Surrogate-model predictions for materials that may not exist (not calculations):

1. AlGaN2(10-10) with a MoN overlayer: ML-r²SCAN interfacial energy σ -1.99 J m-2